Compound & Space group & System & Theory & Remark & Result \\
\hline
SiO$_2$-Y$_2$O$_3$ glass (molar ratio 96.4:3.6) & - & - & ML-HSE06 & a learned potential made the glass & predicted band gap (tail states included) 6.26 eV \\
tetragonal Nb$_2$Pd$_9$Pb & P4/mmm & - & ML-r2SCAN & - & predicted energy gap 0.00 eV \\
monoclinic Bi$_7$O$_5$F$_{11}$ & C2 & - & ML-r2SCAN & - & conduction-band effective mass 1.47 m0 \\
CaLa2Ir2 & P4/mbm & - & ML-r2SCAN & - & ρ(300 K) 81 μΩ·cm \\
PbHfO$_3$/KTaO$_3$ interface (substrate: SrZr$_{0.5}$Sn$_{0.5}$O$_3$(001)) & - & - & an ML model of a dielectric-dependent hybrid with spin–orbit coupling & this method failed a lab check & VBO (PbHfO$_3$ relative to KTaO$_3$) 0.73 eV \\
amorphous Sn58In27Al15 oxide & - & - & ML-r2SCAN+rVV10 & a learned potential made the glass & density ρ 6.30 g/cm^3 \\
film of Zr(0001) on Hf-terminated SrHfO$_3$(010) (orthorhombic perovskite type) & - & - & ML-r2SCAN+rVV10 with HSE06 band edges & - & electron Schottky barrier 1.47 eV \\
(10-11) trigonal YPtSe$_4$ surface & P321 & - & ML-r2SCAN & - & vacuum work function 5.41 eV \\
cubic K$_2$AgYbCl$_6$ & Fm-3m & - & ML-r2SCAN+rVV10 & - & valence-band hole effective mass 1.29 m0 \\
Li2CoAlO4 & C2/m & - & ML-GW (G₀W₀@r2SCAN) & - & predicted energy gap 3.80 eV \\
cubic Y & Im-3m & single barium impurity atom & ML-r2SCAN & - & enthalpy of dissolution of the solute from its elemental form 1.02 eV \\
monoclinic Al$_2$Cd$_7$In$_7$Ga$_7$Te$_{31}$ & P2$_1$/m & interstitial N atom & an ML model of the study of a defect (r2SCAN, against HSE06's band edges) & further charges may be stable & defect formation energy E$_f$ (E$_F$ at midgap, most favorable chemical potentials) 3.55 eV \\
trigonal Ba$_3$Be$_3$(TeO$_6$)(PO$_4$)$_2$ & P321 & at 300 K & ML-r2SCAN & - & k$_L$ (no isotope scattering) 2.42 W m-1 K-1 \\
rhombohedral Li$_2$ZnF$_4$ & R-3 & - & ML-r2SCAN & without LO-TO splitting & maximum zone-center phonon frequency (no LO-TO splitting) 584 cm^-1 \\
monoclinic Zr$_9$Ta$_5$PtC$_{14}$ & P2$_1$/m & - & ML-r2SCAN & - & formation enthalpy -0.87 eV/atom \\
Sc5TeSe4 & Immm & - & ML-r2SCAN & - & ρ(300 K) 68 μΩ·cm \\
R-3m Bi$_2$Te$_2$S(0001) deposited on Cmcm TlI(001) & - & - & ML-r2SCAN+rVV10 & this method failed a lab check & ideal work of separation 0.27 J/m^2 \\
monoclinic La$_3$Pt$_7$Sr$_4$ & C2/m & - & ML-r2SCAN & - & modulus of rigidity (G) 25.8 GPa \\
(01-12) rhombohedral Y$_4$Ti$_3$SnO$_{14}$ surface & R-3m & from the bulk band edges & ML-HSE06 & - & VBM depth below vacuum 7.20 eV \\
Zn(0001) on HfO2(001) (baddeleyite structure) & - & - & ML-r2SCAN+rVV10 & this method failed a lab check & ideal work of separation 0.64 J/m^2 \\
monoclinic PbCoGeO$_4$ & P2$_1$ & - & ML-HSE06 & - & electronic part of the relative permittivity (ε$_{el}$) 3.90 \\
orthorhombic ordered Mg$_{0.5}$Zn$_{0.5}$Se & Pmn2$_1$ & Se interstitial, in the growth that favours it most & ML-r2SCAN+rVV10 with HSE06 band edges & further charges may be stable & formation energy for E$_F$ in the middle of the band gap 1.43 eV \\
monoclinic NaV$_3$O$_8$ & P2$_1$/m & - & ML-r2SCAN & - & electronic contribution to the dielectric constant from r2SCAN 4.59 \\
(111) orthorhombic YPtGe surface & Pnma & - & ML-r2SCAN+D4 & - & vacuum work function 3.47 eV \\